{"compound": "SrNiPdF6", "space_group": "P-31c, No. 163", "system": "neutral F vacancy (V_F), F-rich", "method": "ML-r2SCAN meta-GGA", "energy of formation [eV]": 4.30}
{"compound": "TmSiSe3(0001) slab", "space_group": "R-3, No. 148", "method": "ML-r2SCAN+rVV10", "remark": "4f levels left out", "VBM depth below vacuum [eV]": 6.51}
{"compound": "AgTaO3/K0.5Ag0.5Ta0.75Sb0.25O3 on KNbO3(001)", "method": "an ML model of a dielectric-dependent hybrid with spin–orbit coupling", "remark": "this method failed a lab check", "valence band offset (AgTaO3 relative to K0.5Ag0.5Ta0.75Sb0.25O3) [eV]": 0.55}
{"compound": "Au (111) in contact with LaOBr (001)", "method": "ML-r2SCAN+rVV10 with HSE06 band edges", "Schottky barrier to the conduction band [eV]": 2.13}
{"compound": "CaSr3Mn4O12", "space_group": "P-3m1, No. 164", "method": "ML-HSE06, on the structure from r2SCAN+U", "clamped-ion dielectric permittivity ε(∞)": 6.57}
{"compound": "La2CrIr3As4", "space_group": "P-4m2", "method": "ML-r2SCAN meta-GGA", "compression modulus [GPa]": 143}
{"compound": "tetragonal AlGaAs2 (112) [zincblende (110)] on top of cubic BeSe (110)", "method": "ML-r2SCAN+rVV10 with HSE06 band edges", "valence band offset (AlGaAs2 relative to BeSe) [eV]": 1.09}
{"compound": "RbNTeO3F4", "space_group": "P-1, No. 2", "method": "ML-r2SCAN meta-GGA", "clamped-ion dielectric permittivity ε(∞)": 2.35}
{"compound": "ScBO3 (scandium borate)", "space_group": "Pnma, No. 62", "system": "interstitial O (O_i)", "method": "ML-r2SCAN with HSE06 band edges", "remark": "further charges may be stable", "transition level ε(+/0) measured from the VBM [eV]": 1.04}
{"compound": "AcTa2O5N", "space_group": "Pc", "system": "(10-1) surface", "method": "ML-r2SCAN meta-GGA", "specific surface energy [J m-2]": 1.36}
{"compound": "NbPt2", "space_group": "Fddd", "method": "ML-r2SCAN meta-GGA", "unscreened plasma frequency ω_p from the r²SCAN functional [eV]": 4.67}
{"compound": "Mg2VO3(AsO4)", "space_group": "Cm, No. 8", "method": "ML-HSE06 hybrid DFT", "clamped-ion dielectric permittivity ε(∞)": 3.21}
{"compound": "ZrTcP", "space_group": "Pnma, No. 62", "system": "neutral P vacancy (V_P), P-rich", "method": "ML-r2SCAN meta-GGA", "energy of formation [eV]": 4.48}
{"compound": "YOsSi3", "space_group": "I4mm, No. 107", "method": "ML-r2SCAN meta-GGA", "ω_p [eV]": 4.21}
{"compound": "PtTe on AlN(000-1)", "method": "ML-r2SCAN with HSE06 band edges", "remark": "this method failed a lab check", "Schottky barrier to the conduction band [eV]": 3.61}
{"compound": "antimony-selenium-sulfur glass (49 at.% Sb, 14 at.% Se and 37 at.% S)", "method": "ML-r2SCAN+rVV10", "remark": "a learned potential made the glass", "Young modulus [GPa]": 21.2}
{"compound": "β-Al1.25Ga0.75O3/β-Al1.5In0.25Ga0.25O3 on β-Ga2O3(−201)", "method": "an ML model of a dielectric-dependent hybrid with spin–orbit coupling", "remark": "this method failed a lab check", "valence band offset (β-Al1.25Ga0.75O3 relative to β-Al1.5In0.25Ga0.25O3) [eV]": -0.10}
{"compound": "Sc3FeC4 on CdZnTe2(001)", "method": "ML-r2SCAN meta-GGA", "interface energy per unit area [J m-2]": -0.25}
{"compound": "Sc26.6Al11.5Ti1.6O60.3 glass", "method": "ML-r2SCAN meta-GGA", "remark": "a learned potential made the glass", "formation energy E_f [eV atom⁻¹]": -3.40}
{"compound": "Sc2SiAs", "space_group": "Cmcm, No. 63", "method": "ML-r2SCAN meta-GGA", "ω_p [eV]": 2.83}
{"compound": "C13H9BF2Y2O", "space_group": "Cc", "method": "ML-r2SCAN+rVV10", "effective mass of electrons [m₀]": 3.9}
{"compound": "Cu (copper)", "space_group": "I4_1/amd, No. 141", "system": "dilute-limit Ta incorporation", "method": "ML-r2SCAN meta-GGA", "heat of solution with respect to the pure elemental solute [eV]": 1.44}
{"compound": "Cs3KRu2O8", "space_group": "P-3m1", "method": "ML-r2SCAN+rVV10", "κ_L (avg., isotopically pure, 300 K, r2SCAN-BTE) [W/(m K)]": 0.61}
{"compound": "LiBa4B3N6", "space_group": "Im-3m, No. 229", "system": "Ba_Li + Li_Ba antisite pair, charge: 0", "method": "ML-r2SCAN meta-GGA", "ΔE for site exchange of a nearby atom pair [eV]": 2.16}